Machine-learning estimates, not calculations

formula; method; remark; result
Fm-3m Ar(100) on Fm-3m CdO(100); ML-r2SCAN+rVV10; -; work of separation (WoS) 0.17 J/m²
KMgH3(100) [Pm-3m] on a SrSnO3(010) [Pnma] substrate; ML-r2SCAN+rVV10; -; work of separation (WoS) 1.21 J/m²
Ba2ZnBi2(110) [Ibam] on a CaZn2As2(0001) [P-3m1] substrate; ML-r2SCAN+rVV10; -; work of separation (WoS) 0.7 J/m²
Ra(100) [Im-3m] on a Nb3Ge(100) [Pm-3n] substrate; ML-r2SCAN+rVV10; -; work of separation (WoS) 1.8 J/m²
TiAl3(001) [I4/mmm] on a RbPrSe2(10-14) [R-3m] substrate; ML-r2SCAN+rVV10; this method failed a lab check: work of separation; work of separation (WoS) 0.97 J/m²
Ga2O3(01-12) [R-3c] on a MgB9N(0001) [R-3m] substrate; ML-r2SCAN+rVV10; -; work of separation (WoS) 2.11 J/m²
Cmcm Sr3Sn2O7(100) on I-4 Cu2ZnSnSe4(100); ML-r2SCAN+rVV10; -; work of separation (WoS) 0.41 J/m²
CoAl(110) on SiC(110) (zinc blende structure); ML-r2SCAN+rVV10; this method failed its lab check; interfacial cleavage energy 3.05 J/m²
Ca(110) [Fm-3m] on a NbAs2(001) [C2/m] substrate; ML-r2SCAN+rVV10; -; work of separation (WoS) 3.36 J/m²
TaC(100) [Fm-3m] on a Cu3Au(100) [Pm-3m] substrate; ML-r2SCAN+rVV10; -; work of separation (WoS) 2.67 J/m²
NbIr3(110) [Pm-3m] on a FeSe2(101) [Pnnm] substrate; ML-r2SCAN+rVV10; this method failed a lab check: work of separation; work of separation (WoS) 2.62 J/m²
Fm-3m Rb2PtCl6(110) on Cmcm Sr2Ta2O7(010); ML-r2SCAN+rVV10; -; work of separation (WoS) 0.23 J/m²
Al2O3(100) (β-gallia type) with a Cr(110) overlayer; ML-r2SCAN+rVV10; this method failed a lab check: a work of adhesion's change between two substrates; interfacial cleavage energy 0.8 J/m²
Pd(111) on YPO4(100) (zircon structure); ML-r2SCAN+rVV10; this method failed a lab check: a work of adhesion's change between two substrates; interfacial cleavage energy 0.84 J/m²
CuAl(001) [C2/m] on a Sn(100) [I4_1/amd] substrate; ML-r2SCAN+rVV10; -; work of separation (WoS) 1.93 J/m²
ZrW2(111) [Fd-3m] on a Pt2Si(101) [I4/mmm] substrate; ML-r2SCAN+rVV10; -; work of separation (WoS) 4.16 J/m²
K(110) [Im-3m] on a LaPd3(110) [Pm-3m] substrate; ML-r2SCAN+rVV10; -; work of separation (WoS) 1.31 J/m²
rock salt-structured TaC(001) with a Rh(111) overlayer; ML-r2SCAN+rVV10; this method has passed no lab check, and failed one on pairs that react; interfacial cleavage energy 3.9 J/m²
rutile-structured OsO2(101) with a Sc(0001) overlayer; ML-r2SCAN+rVV10; this method has passed no lab check, and failed one on pairs that react; interfacial cleavage energy 5.82 J/m²
Ru(10-10) [P6_3/mmc] on a Sr2NBr(0001) [R-3m] substrate; ML-r2SCAN+rVV10; this method failed a lab check: work of separation; work of separation (WoS) 0.61 J/m²
CuTe(001) [Pmmn] on a Sr2PdO3(101) [Immm] substrate; ML-r2SCAN+rVV10; this method failed a lab check: work of separation; work of separation (WoS) 0.62 J/m²
Pt2Si(101) [I4/mmm] on a CdSnP2(110) [I-42d] substrate; ML-r2SCAN+rVV10; this method failed a lab check: work of separation; work of separation (WoS) 1.77 J/m²
TiO(001) [C2/m] on an Er2O2Se(0001) [P-3m1] substrate; ML-r2SCAN+rVV10; this method failed a lab check: work of separation; work of separation (WoS) 2.26 J/m²
HfB2(10-11) [P6/mmm] on a NbSi2(0001) [P6_222] substrate; ML-r2SCAN+rVV10; -; work of separation (WoS) 3.64 J/m²
RhSi(100) [P2_13] on a ZrTe(11-20) [P-6m2] substrate; ML-r2SCAN+rVV10; -; work of separation (WoS) 1.93 J/m²
CaSnO3(100) [Pnma] on a BiAlO3(11-20) [R3c] substrate; ML-r2SCAN+rVV10; -; work of separation (WoS) 3.2 J/m²
HfMo2(111) [Fd-3m] on a WSi2(110) [I4/mmm] substrate; ML-r2SCAN+rVV10; -; work of separation (WoS) 4.89 J/m²
P21/m MoTe2(001) on Imma SiB3(010); ML-r2SCAN+rVV10; this method failed a lab check: work of separation; work of separation (WoS) 0.59 J/m²
TiC(100) [Fm-3m] on a Sm(0001) [P6_3/mmc] substrate; ML-r2SCAN+rVV10; -; work of separation (WoS) 2.65 J/m²
As2Se3(010) [P2_1/c] on a CuInTe2(110) [I-42d] substrate; ML-r2SCAN+rVV10; -; work of separation (WoS) 0.33 J/m²
MgSe(100) [Fm-3m] on a BaZrO3(100) [Pm-3m] substrate; ML-r2SCAN+rVV10; -; work of separation (WoS) 0.68 J/m²
Pnma K2SO4(100) on Fm-3m BaF2(111); ML-r2SCAN+rVV10; -; work of separation (WoS) 0.27 J/m²